Estimates, from a fitted model

# ML-estimated incompressibility [GPa]; ML-estimated room-temperature thermal conductivity [W/m·K]; ML-estimated Debye temperature θ_D [K]
Ni0.4Pt0.6N2: 280 42 510
Fe₇Ti (P4/mmm): 149 24 430
Mg₅SnP: 46.3 8 400
Ca₃MgGeN₄: 105 3.2 520
Mg₀.₇₁Fe₀.₂₉O: 159 9 740
PbBiF5: 47.4 0.68 220
PrW₂: 145 16 220
MnClO: 32.3 3.3 280
NaFe3As3H4O12F2: 69 1.8 410
magnesium orthotellurate: 146 5.7 610
NaBiSe3O8: 35.4 1.0 250
KDyBi6Se8S3: 41.0 0.55 170
Sr₄DyGa₃O₁₀ (Cm): 99 1.8 400
POF3: 11.1 1.8 240
In₄SiC₄: 104 6.9 340
Ni₃Cu₂Ge: 169 48 370
CoIn1.25Ni3.75 (P4/mmm): 159 24 330
Y₃Mg₇In₄: 51 29 290
Ba4NaW2N7: 71 1.9 260
GaAsRh: 135 7.2 290
MoNiC₂: 272 27 630
ZrAs₁.₅₈S₀.₀₂₃₄Se₀.₃₆₆₆: 117 4.4 360
ZrN₂: 285 27 710
KCu2H3V2O8F2: 52 1.8 390